These calculated values have been blurred a little, so none is exact

4H-carborundum (P63mc), diffusion of interstitial calcium, charge state +2 by approximate r2SCAN meta-GGA -> migration barrier (within the (0 0 1) plane) 2.94 eV